Estimates for ideal, clean interfaces

With estimated r2SCAN+rVV10, we obtain for cubic Fe(110) on tetragonal Nb3Si(100) a work of separation (WoS) of 4.18 J/m².
Calculations on MgCu2-type HfMo2(100) on orthorhombic Ca2Si(001) with estimated r2SCAN+rVV10 (remark: this method failed a lab check: work of separation) yield a work of separation (WoS) of 2.21 J/m².
With estimated r2SCAN+rVV10, we obtain for zircon-type YVO4(100) on tetragonal RbN3(100) a work of separation (WoS) of 0.92 J/m².
Calculations on monoclinic Co2Al9(001) on face-centered cubic Th(111) with estimated r2SCAN+rVV10 yield a work of separation (WoS) of 2.86 J/m².
With estimated r2SCAN+rVV10, we obtain for P3221 SiO2(10-10) on R-3 MgPdF6(01-12) a work of separation (WoS) of 2.24 J/m².
With estimated r2SCAN+rVV10, we obtain for hexagonal LiPd(10-11) on rhombohedral Ga2O3(01-12) (remark: this method failed a lab check: work of separation) a work of separation (WoS) of 1.98 J/m².
Calculations on Pnma SrZrO3(010) on P42/nmc Zn3P2(001) with estimated r2SCAN+rVV10 yield a work of separation (WoS) of 1.08 J/m².
Calculations on monoclinic TaSb2(20-1) on tetragonal BaMoO4(101) with estimated r2SCAN+rVV10 (remark: this method failed a lab check: work of separation) yield a work of separation (WoS) of 0.34 J/m².
With estimated r2SCAN+rVV10, we obtain for monoclinic InTaO4(010) on cubic VFeSb(110) a work of separation (WoS) of 1.51 J/m².
With estimated r2SCAN+rVV10, we obtain for hexagonal MoTe2(0001) on rhombohedral NiCl2(0001) a work of separation (WoS) of 0.28 J/m².
With estimated r2SCAN+rVV10, we obtain for Cmcm ZrGe2(010) on I4/mcm CoSn2(110) a work of separation (WoS) of 2.12 J/m².
Calculations on α-Ti2Se(100) on orthorhombic PdGe(111) with estimated r2SCAN+rVV10 yield a work of separation (WoS) of 2.77 J/m².
Calculations on monoclinic MoO2(10-1) on hexagonal NbAu2(10-10) with estimated r2SCAN+rVV10 yield a work of separation (WoS) of 3.83 J/m².
Calculations on a film of Al(001) on RuB2(210) with estimated r2SCAN+rVV10 (remark: this method has passed no lab check, and failed one on pairs that react) yield an interfacial cleavage energy of 2.75 J/m².
With estimated r2SCAN+rVV10, we obtain for Pnma IrSi(011) on Pm-3m TmMg(100) a work of separation (WoS) of 3.7 J/m².
Calculations on Im-3m Na(110) on Fm-3m RbBr(100) with estimated r2SCAN+rVV10 (remark: this method failed a lab check: work of separation) yield a work of separation (WoS) of 0.13 J/m².
Calculations on cubic LaRu2(100) on P-Ti3AlC(100) with estimated r2SCAN+rVV10 yield a work of separation (WoS) of 3.67 J/m².
Calculations on hexagonal VB2(10-12) on tetragonal SnO2(110) with estimated r2SCAN+rVV10 (remark: this method failed a lab check: work of separation) yield a work of separation (WoS) of 2.67 J/m².
With estimated r2SCAN+rVV10, we obtain for P4/mmm CoPt(101) on P6/mmm SrPd5(10-10) a work of separation (WoS) of 3.18 J/m².
Calculations on P4/mmm NbRu(101) on F-43m AlSb(110) with estimated r2SCAN+rVV10 (remark: this method failed a lab check: work of separation) yield a work of separation (WoS) of 2.45 J/m².
Calculations on face-centered cubic Pd(110) on orthorhombic Cu2SnTe3(101) with estimated r2SCAN+rVV10 yield a work of separation (WoS) of 2.61 J/m².
Calculations on hexagonal Pr(0001) on body-centered cubic Na(111) with estimated r2SCAN+rVV10 yield a work of separation (WoS) of 0.8 J/m².
With estimated r2SCAN+rVV10, we obtain for a film of Sn(100) on OsO2(101) (remark: this method has passed no lab check, and failed one on pairs that react) an interfacial cleavage energy of 1.33 J/m².
With estimated r2SCAN+rVV10, we obtain for a film of Pd(111) on PtSi(111) (remark: this method has passed no lab check, and failed one on pairs that react) an interfacial cleavage energy of 3.51 J/m².
Calculations on MgCu2-type YPt2(100) on cubic CaS(100) with estimated r2SCAN+rVV10 (remark: this method failed a lab check: work of separation) yield a work of separation (WoS) of 1.05 J/m².
With estimated r2SCAN+rVV10, we obtain for cubic LaSe(100) on cubic CoAl(100) a work of separation (WoS) of 3.08 J/m².
Calculations on hexagonal TaSi2(0001) on CsCl-type TbMg(111) with estimated r2SCAN+rVV10 yield a work of separation (WoS) of 2.69 J/m².
Calculations on P4/mmm SrNb4O6(001) on P-3m1 Ni2In3(01-11) with estimated r2SCAN+rVV10 yield a work of separation (WoS) of 1.08 J/m².
Calculations on tetragonal SnO2(110) on γ-Ca2GeO4(101) with estimated r2SCAN+rVV10 yield a work of separation (WoS) of 1.37 J/m².
Calculations on P63/m Si3N4(10-10) on P-4m2 InGaP2(100) [zincblende (110)] with estimated r2SCAN+rVV10 yield a work of separation (WoS) of 1.12 J/m².
With estimated r2SCAN+rVV10, we obtain for body-centered cubic V(110) on skutterudite IrAs3(100) (remark: this method failed a lab check: work of separation) a work of separation (WoS) of 3.74 J/m².
With estimated r2SCAN+rVV10, we obtain for orthorhombic Nb3B4(001) on cubic ZnFe2O4(110) (remark: this method failed a lab check: work of separation) a work of separation (WoS) of 2.54 J/m².